Estimates, from a fitted model

For each compound: ML-estimated lattice parameter c [Å]; ML-estimated volume per atom [Å^3]; ML-estimated formation enthalpy [eV/atom]; ML-estimated linear thermal expansion coefficient [10⁻⁶/K]; ML-estimated bulk modulus B [GPa]
GdV6Pb6 intermetallic (P6/mmm) | 8.1 20.1 -0.07 12.5 94
R-3 Tl2Sb9S11 | 19.4 26.1 -0.31 17.8 25.1
Yb31Al20 intermetallic (I4/mcm) | 9.9 27.6 -0.36 19.0 40.8
cerium zinc germanide CeZnGe (P6/mmm) | 6.4 22.7 -0.71 14.3 74
rubidium zinc chloride RbZnCl3 (P6_3/mmc) | 8.2 27.9 -1.84 31.8 15.7
I41/a ReAsH4O4 | 8.8 11.56 -0.99 25.4 18.3
I-4 Mg2SiSe4 | 8.9 23.6 -1.12 11.5 47.2
I4_1/acd ErB3.68Pt0.32Rh4 | 9.0 11.95 -0.62 8.1 235
PrPdRh intermetallic (P-62m) | 5.9 18.78 -0.74 12.2 121
P6_3mc NaSiH6O7 | 9.1 9.21 -1.52 23.0 35.3
P6/mmm YSi2Pd3 | 4.85 16.14 -0.90 12.3 146
P4_2/mnm Li3S3Au | 7.8 18.02 -0.96 23.7 34.5
ordered I0.5Cl3.5N5 (P-31m) | 7.9 21.9 0.27 35.1 8.3
copper cadmium scandium nitride Cu6Cd3Sc4N12 (R3) | 12.0 12.08 -0.36 9.6 128
R-3 BaP2Ni2S8 | 18.1 20.9 -0.79 14.6 33.4
P6_3/mcm La5Si0.09Sn2.91Cl | 7.9 30.5 -1.14 14.4 56